A fitted model's guesses:

hexagonal Al2Cu4Lu3(20-21) [P-62m]; an ML model of the study of adsorption in HSE06 (starting from r2SCAN's structures); HSE06 adsorption energy of H -0.93 eV
trigonal AuCo2RhTe6(0001) [P-31m]; an ML model of the study of adsorption in HSE06+D4 (starting from r2SCAN+rVV10's structures); HSE06+D4 adsorption energy of sulfur 0.47 eV
YNi5Zn7 [Imm2], (001) surface; an ML model of the study of adsorption in HSE06+D4 (starting from r2SCAN's structures); HSE06+D4 adsorption energy of oxygen -1.19 eV
orthorhombic HfMnPt4(010) [Cmmm]; ML-r²SCAN; Cl adsorption energy (r2SCAN) -1.08 eV
tetragonal AsBrMg2(100) [I-42d]; ML-RPBE; carbon adsorption energy calculated with the RPBE functional 4.12 eV
rhombohedral Au5CuIr6Sc6Y10(11-20) [R-3m]; ML-RPBE; CO adsorption energy (RPBE) -1.95 eV
Co2GeP [P21], (100) surface; ML-RPBE; sulfur adsorption energy calculated with the RPBE functional -0.54 eV
orthorhombic Co5Cr3(100) [Amm2]; ML-RPBE; oxygen adsorption energy calculated with the RPBE functional -1.10 eV
LaNi3CuZn [P2/m], (001) surface; ML-RPBE; OH adsorption energy (RPBE) -1.20 eV
tetragonal DyNi2P2(001) [I4/mmm]; ML-RPBE; hydrogen adsorption energy calculated with the RPBE functional -0.19 eV
hexagonal Ge19W15(10-10) [P63/m]; ML-r²SCAN; H adsorption energy (r2SCAN) -0.76 eV
cubic Cs3O8Ti3(110) [Pm-3m]; ML-RPBE; oxygen adsorption energy calculated with the RPBE functional 2.45 eV